{"formula": "CsYF₄", "sg": "P4/nbm", "xc": "ML-r²SCAN0", "optical dielectric constant": 2.15}